ZnSTe (Te fraction 0.5625)/In₀.₃₁₂₅Al₀.₆₈₇₅As₀.₀₆₂₅P₀.₉₃₇₅, pseudomorphic on GaAs(110)
functional: ML-HSE06 + SOC
remark: this method failed a lab check
VBO (ZnS₀.₄₃₇₅Te₀.₅₆₂₅ − In₀.₃₁₂₅Al₀.₆₈₇₅As₀.₀₆₂₅P₀.₉₃₇₅): 0.40 eV

In₀.₁₈₇₅Al₀.₀₆₂₅Ga₀.₇₅As/ZnTe, pseudomorphic on InP(001)
functional: ML-HSE06 + SOC
remark: this method failed a lab check
VBO (In₀.₁₈₇₅Al₀.₀₆₂₅Ga₀.₇₅As − ZnTe): -0.01 eV

MgSTe (Te fraction 0.125)/CdSSe (Se fraction 0.25), pseudomorphic on MgS₀.₁₈₇₅Se₀.₈₁₂₅(001)
functional: ML-HSE06 + SOC
remark: this method failed a lab check
VBO (MgS₀.₈₇₅Te₀.₁₂₅ − CdS₀.₇₅Se₀.₂₅): -0.16 eV

InAsP (P fraction 0.8125)/ZnCdTe (Zn fraction 0.8125), pseudomorphic on In₀.₅Al₀.₅As(001)
functional: ML-HSE06 + SOC
remark: this method failed a lab check
VBO (InAs₀.₁₈₇₅P₀.₈₁₂₅ − Zn₀.₈₁₂₅Cd₀.₁₈₇₅Te): -0.49 eV

InAlAs (In fraction 0.4375)/Si₀.₄₆₈₇₅Ge₀.₄₀₆₂₅Sn₀.₁₂₅, pseudomorphic on In₀.₁₂₅Al₀.₂₅Ga₀.₆₂₅As(110)
functional: ML-HSE06 + SOC
remark: this method failed a lab check
VBO (In₀.₄₃₇₅Al₀.₅₆₂₅As − Si₀.₄₆₈₇₅Ge₀.₄₀₆₂₅Sn₀.₁₂₅): -0.55 eV

InGaP (In fraction 0.9375)/HgZnTe (Hg fraction 0.5625), pseudomorphic on Zn₀.₆₂₅Cd₀.₃₇₅Se(001)
functional: ML-HSE06 + SOC
remark: this method failed a lab check
VBO (In₀.₉₃₇₅Ga₀.₀₆₂₅P − Hg₀.₅₆₂₅Zn₀.₄₃₇₅Te): -1.03 eV

Si/SiGe (Ge fraction 0.59375), pseudomorphic on Si₀.₅Ge₀.₅(001)
functional: ML-HSE06 + SOC
remark: this method failed a lab check
VBO (Si − Si₀.₄₀₆₂₅Ge₀.₅₉₃₇₅): -0.36 eV

In₀.₅Al₀.₀₆₂₅Ga₀.₄₃₇₅As/In₀.₄₃₇₅Al₀.₁₈₇₅Ga₀.₃₇₅As, pseudomorphic on In₀.₃₁₂₅Ga₀.₆₈₇₅As(001)
functional: ML-HSE06 + SOC
remark: this method failed a lab check
VBO (In₀.₅Al₀.₀₆₂₅Ga₀.₄₃₇₅As − In₀.₄₃₇₅Al₀.₁₈₇₅Ga₀.₃₇₅As): 0.09 eV

GaAsSb (Sb fraction 0.1875)/InAlP (In fraction 0.6875), pseudomorphic on AlAs₀.₆₈₇₅P₀.₃₁₂₅(001)
functional: ML-HSE06 + SOC
remark: this method failed a lab check
VBO (GaAs₀.₈₁₂₅Sb₀.₁₈₇₅ − In₀.₆₈₇₅Al₀.₃₁₂₅P): 0.87 eV

In₀.₁₂₅Al₀.₈₇₅As₀.₂₅Sb₀.₇₅/InAlAs (In fraction 0.75), pseudomorphic on InAs(001)
functional: ML-HSE06 + SOC
remark: this method failed a lab check
VBO (In₀.₁₂₅Al₀.₈₇₅As₀.₂₅Sb₀.₇₅ − In₀.₇₅Al₀.₂₅As): 0.22 eV

GaN/MgZnO (Mg fraction 0.125), pseudomorphic on GaN(0001)
functional: ML-HSE06 + SOC
remark: this method failed a lab check
VBO (GaN − Mg₀.₁₂₅Zn₀.₈₇₅O): 0.00 eV

ZnMgTe (Zn fraction 0.5625)/CdSeTe (Te fraction 0.3125), pseudomorphic on InAs₀.₅Sb₀.₅(001)
functional: ML-HSE06 + SOC
remark: this method failed a lab check
VBO (Zn₀.₅₆₂₅Mg₀.₄₃₇₅Te − CdSe₀.₆₈₇₅Te₀.₃₁₂₅): 0.12 eV

InAs0.375P0.625/In0.375Al0.375Ga0.25As on In0.77Ga0.23P(110)
functional: ML-HSE06 + SOC
remark: this method failed a lab check
VBO (InAs₀.₃₇₅P₀.₆₂₅ − In₀.₃₇₅Al₀.₃₇₅Ga₀.₂₅As): 0.08 eV

AlGaAs (Al fraction 0.25)/In₀.₃₇₅Al₀.₃₁₂₅Ga₀.₃₁₂₅As, pseudomorphic on Zn₀.₃₇₅Cd₀.₂₅Mg₀.₃₇₅Se(001)
functional: ML-HSE06 + SOC
remark: this method failed a lab check
VBO (Al₀.₂₅Ga₀.₇₅As − In₀.₃₇₅Al₀.₃₁₂₅Ga₀.₃₁₂₅As): 0.14 eV

InGaAs (In fraction 0.375)/In₀.₂₅Ga₀.₇₅As₀.₃₇₅Sb₀.₆₂₅, pseudomorphic on GaSb(001)
functional: ML-HSE06 + SOC
remark: this method failed a lab check
VBO (In₀.₃₇₅Ga₀.₆₂₅As − In₀.₂₅Ga₀.₇₅As₀.₃₇₅Sb₀.₆₂₅): -0.22 eV

AlGaP (Al fraction 0.75)/GaAs, pseudomorphic on GaAs(001)
functional: ML-HSE06 + SOC
remark: this method failed a lab check
VBO (Al₀.₇₅Ga₀.₂₅P − GaAs): -0.76 eV